ML estimates (not calculations).

* Ca3Hf3Sc9Si2 [P-62m]: ML-DFT (r2SCAN) 450 nm reflectance 49.2 %
* MoBe4Al4 [I4/mmm]: ML-DFT (r2SCAN) 450 nm reflectance 55.8 %